ML-HSE06 gives NiCl6I2 (C2/m) a predicted Eg^dir of 1.6 eV. ML-r²SCAN+rVV10 predicts that Rb2SnBr5Cl (I4mm) has a predicted Eg^dir of 1.7 eV. ML-GW (G0W0@r²SCAN) gives LiHg2AlSe4 (I-42m) a predicted Eg^dir of 1.8 eV. ML-r²SCAN+rVV10 gives NaCa2YSe4 (P2/m) a predicted Eg^dir of 2.0 eV. ML-GW (G0W0@r²SCAN) gives CuBe2BS4 (I-42m) a predicted Eg^dir of 3.5 eV. ML-HSE06 predicts that Nd5As6Rh10Br3O30 (P-1) (remark: 4f levels left out) has a predicted Eg^dir of 2.2 eV. ML-r2SCAN gives Ba2LuGaS5 (Cmc2_1) a predicted Eg^dir of 2.1 eV. ML-HSE06 predicts that La2ZrVS6 (P2_1/c) has a predicted Eg^dir of 1.7 eV. ML-r²SCAN+rVV10 gives C12H8BrCuO2 (P-1) a predicted Eg^dir of 1.7 eV. ML-HSE06 gives Li2PtBr6 (R-3) a predicted Eg^dir of 2.9 eV. ML-r²SCAN+U gives GeNb2O7 (Cc) a predicted Eg^dir of 3.2 eV. ML-r²SCAN+rVV10 gives AuPSe3 (P-4) a predicted Eg^dir of 0.9 eV. ML-r2SCAN gives Li2Sr3Mg2Ga8N12 (Cm) a predicted Eg^dir of 2.3 eV. ML-r2SCAN gives MgSF (P2_1) a predicted Eg^dir of 2.7 eV. ML-r2SCAN gives RbInO2 (Fdd2) a predicted Eg^dir of 2.2 eV. ML-HSE06 gives Nd5As2O10Br (C2/m) (remark: 4f levels left out) a predicted Eg^dir of 4.5 eV. ML-HSE06 gives LiScPO4 (P21/m) a predicted Eg^dir of 3.4 eV. ML-r2SCAN predicts that TlRb2PdCl5 (P4/mbm) has a predicted Eg^dir of 1.5 eV. ML-HSE06 gives LaPr2ScGe4O14 (R-3m) (remark: 4f levels left out) a predicted Eg^dir of 5.2 eV. ML-r²SCAN+rVV10 predicts that Rb2TiSe3 (C2/m) has a predicted Eg^dir of 1.5 eV. ML-r²SCAN+U predicts that Cs2TlCuO2 (C2/c) has a predicted Eg^dir of 1.5 eV. ML-r2SCAN predicts that Zn3CaTa2O9 (P2_1/c) has a predicted Eg^dir of 3.7 eV. ML-HSE06 gives Cu2ZnBSe3Br (Pmn2_1) a predicted Eg^dir of 2.2 eV. ML-r2SCAN gives CaYAgS3 (P21/m) a predicted Eg^dir of 1.3 eV.